Within ML-r²SCAN, KCrO3Cl [P21/c] is found to have an electronic permittivity of 2.67.